These calculated values have been blurred a little, so none is exact.

Result for an interstitial lithium impurity at the film-substrate interface of GaAs on Ge(110) (1.46×10¹⁴ cm⁻²), approximate HSE06 level, segregation energy from bulk GaAs: about -0.03 eV.
Within approximate r2SCAN, the dopant segregation energy (interface minus Si bulk) for Sn incorporated on Ge or Si sites at the boundary between the Si₀.₅Ge₀.₅ layer and the underlying Si(001) (0.84×10¹⁴ cm⁻²) (remark: the alloy is an ordered stand-in) comes to about -0.03 eV.
We consider an interstitial chlorine impurity at the film-substrate interface of Si₀.₇₅Ge₀.₂₅ on Si(001) (1.69×10¹⁴ cm⁻²) (remark: the alloy is an ordered stand-in), for which the approximate HSE06 dopant segregation energy (interface minus Si bulk) is about -0.1 eV.
As for P substituting for Ge or Si at the Ge/Si(110) heterointerface (1.59×10¹⁴ cm⁻²), the dopant segregation energy (interface minus Ge bulk) with approximate HSE06 comes out at about 0.0 eV.
Approximate r2SCAN predicts the segregation energy from bulk In₀.₂₅Ga₀.₇₅N for Sc in place of Ga or In at the interface of In0.25Ga0.75N on GaN(0001) (2.85×10¹⁴ per cm²) (remark: a nearly equal site gives another shift) to be -0.06 eV.
The approximate HSE06 segregation energy from bulk In₀.₅Al₀.₅P for interfacial P-site Se in the In₀.₅Al₀.₅P/In₀.₅Ga₀.₅P(001) heterostructure (1.55×10¹⁴ cm⁻²) is -0.06 eV.
With the approximate r2SCAN functional, the dopant segregation energy (interface minus Si bulk) for Ga substituting for Ge or Si at the Ge/Si(111) heterointerface (1.95×10¹⁴ cm⁻²) works out to -0.5 eV.
Note that the approximate r2SCAN segregation energy from bulk Si₀.₅Ge₀.₅ for Se incorporated on Ge or Si sites at the boundary between the Si₀.₅Ge₀.₅ layer and the underlying Si(001) (1.69×10¹⁴ cm⁻²) (remark: the alloy is an ordered stand-in) is -0.02 eV.
Approximate r2SCAN dopant segregation energy (interface minus Si bulk) for Br as an interstitial at the interface of Si0.5Ge0.5 on Si(111) (1.95×10¹⁴ per cm²) (remark: another sort of site lies lower; the alloy is an ordered stand-in): -0.3 eV.
Checked the approximate r2SCAN segregation energy from bulk GaAs for Ga- or In-site Ge at the In₀.₂₅Ga₀.₇₅As-on-GaAs(001) interface (0.78×10¹⁴ cm⁻²) and got -0.04 eV.
Approximate r2SCAN segregation energy from bulk Si₀.₇₅Ge₀.₂₅ for Sb incorporated on Ge or Si sites at the boundary between the Si₀.₇₅Ge₀.₂₅ layer and the underlying Si(110) (0.6×10¹⁴ cm⁻²) (remark: the alloy is an ordered stand-in): 0.0 eV.
The approximate r2SCAN functional places the segregation energy from bulk Si₀.₅Ge₀.₅ for an interstitial copper impurity at the film-substrate interface of Si₀.₅Ge₀.₅ on Ge(001) (1.55×10¹⁴ cm⁻²) (remark: another sort of site lies lower; the alloy is an ordered stand-in) at 0.04 eV.
With the approximate r2SCAN functional, the dopant segregation energy (interface minus Ge bulk) for Br_i at the Ge/Si₀.₂₅Ge₀.₇₅(001) heterointerface (0.79×10¹⁴ cm⁻²) (remark: the alloy is an ordered stand-in) works out to about -0.1 eV.
